Neural-network predictions for known or invented materials (not first-principles results):

When the In0.125Ga0.875As0.8125P0.1875/GaAs0.375P0.625 heterojunction on a (001) GaAs substrate is calculated with ML-HSE06+SOC (remark: this method failed a lab check), the VBO (In0.125Ga0.875As0.8125P0.1875 relative to GaAs0.375P0.625) is 0.12 eV. When In0.6875Ga0.3125As/In0.625Ga0.375As on InAs0.75P0.25(001) is calculated with ML-HSE06+SOC (remark: this method failed a lab check), the VBO (In0.6875Ga0.3125As relative to In0.625Ga0.375As) is -0.02 eV.